Machine-learning estimates, not calculations

An interstitial Cu atom adjacent to a P-for-O substitution in monoclinic HfO2 (P2_1/c) was studied in ML-estimated HSE06, where its binding energy (P_O^+4 + Cu_i^+2 → (P_O–Cu_i)^+6, > 0 is attractive) equals -0.52 eV.